Machine-learning estimates, not calculations

{"formula": "cubic HfO2(110) on top of orthorhombic Sc2S3(001)", "xc": "ML-predicted r²SCAN+rVV10", "work of separation [J m-2]": 1.6}
{"formula": "P63/mmc Zr(10-10) on Pm-3n Mo3Si(100)", "xc": "ML-predicted r²SCAN+rVV10", "work of separation [J m-2]": 4.9}
{"formula": "tetragonal BaNb4O6(001) on top of hexagonal YSi2(11-20)", "xc": "ML-predicted r²SCAN+rVV10", "work of separation [J m-2]": 1.2}
{"formula": "Ni(001) on a rock salt-type KBr(001) substrate", "xc": "ML-predicted r²SCAN+rVV10", "remark": "this method failed a lab check: a work of adhesion's change between two substrates", "work of separation [J m-2]": 0.5}
{"formula": "orthorhombic Cu3Al(001) on top of hexagonal GaN(11-20)", "xc": "ML-predicted r²SCAN+rVV10", "remark": "this method failed a lab check: work of separation", "work of separation [J m-2]": 1.7}
{"formula": "Mo(110) on a fluorite-type NiSi2(111) substrate", "xc": "ML-predicted r²SCAN+rVV10", "remark": "this method has passed no lab check, and failed one on pairs that react", "work of separation [J m-2]": 3.9}
{"formula": "tetragonal La2O2Te(102) on top of orthorhombic ZnSb(100)", "xc": "ML-predicted r²SCAN+rVV10", "work of separation [J m-2]": 0.4}
{"formula": "R-3m PtTe(0001) on Pbcn W2C(111)", "xc": "ML-predicted r²SCAN+rVV10", "work of separation [J m-2]": 2}
{"formula": "P63/mmc NiAs(10-10) on R-3c NaNO3(0001)", "xc": "ML-predicted r²SCAN+rVV10", "remark": "this method failed a lab check: work of separation", "work of separation [J m-2]": 0.2}
{"formula": "tetragonal ThOTe(001) on top of tetragonal GeO2(100)", "xc": "ML-predicted r²SCAN+rVV10", "work of separation [J m-2]": 0.2}
{"formula": "hexagonal TlInS2(0001) on top of monoclinic Y2Si2O7(110)", "xc": "ML-predicted r²SCAN+rVV10", "work of separation [J m-2]": 0.3}
{"formula": "trigonal Ta2C(10-10) on top of cubic LaTe(100)", "xc": "ML-predicted r²SCAN+rVV10", "work of separation [J m-2]": 2.1}
{"formula": "tetragonal ZnSiAs2(110) on top of rhombohedral RbDyO2(10-14)", "xc": "ML-predicted r²SCAN+rVV10", "work of separation [J m-2]": 0.8}
{"formula": "hexagonal Hf2S(10-12) on top of orthorhombic WTe2(001)", "xc": "ML-predicted r²SCAN+rVV10", "work of separation [J m-2]": 1.7}
{"formula": "monoclinic NbSb2(10-1) on top of rhombohedral LiCoO2(0001)", "xc": "ML-predicted r²SCAN+rVV10", "remark": "this method failed a lab check: work of separation", "work of separation [J m-2]": 0.7}
{"formula": "orthorhombic NiB(110) on top of cubic Pd(100)", "xc": "ML-predicted r²SCAN+rVV10", "work of separation [J m-2]": 3.6}
{"formula": "hexagonal Zn(0001) on top of cubic NiSi2(111)", "xc": "ML-predicted r²SCAN+rVV10", "work of separation [J m-2]": 1.6}
{"formula": "hexagonal Er(0001) on top of orthorhombic Mo2C(111)", "xc": "ML-predicted r²SCAN+rVV10", "work of separation [J m-2]": 3.8}
{"formula": "orthorhombic LaScO3(001) on top of cubic K2SiF6(110)", "xc": "ML-predicted r²SCAN+rVV10", "work of separation [J m-2]": 0.6}
{"formula": "tetragonal Mo5Ge3(100) on top of cubic TaC(100)", "xc": "ML-predicted r²SCAN+rVV10", "work of separation [J m-2]": 1.9}
{"formula": "Fm-3m Ac(100) on P63/mmc Ti3AlC2(0001)", "xc": "ML-predicted r²SCAN+rVV10", "work of separation [J m-2]": 2.3}
{"formula": "cubic VTc(111) on top of cubic HoHg(100)", "xc": "ML-predicted r²SCAN+rVV10", "work of separation [J m-2]": 3.7}
{"formula": "Pa-3 PdAs2(100) on P63cm YInO3(10-10)", "xc": "ML-predicted r²SCAN+rVV10", "remark": "this method failed a lab check: work of separation", "work of separation [J m-2]": 1}
{"formula": "cubic Pd3Sn(111) on top of cubic CuAu3(110)", "xc": "ML-predicted r²SCAN+rVV10", "work of separation [J m-2]": 2.4}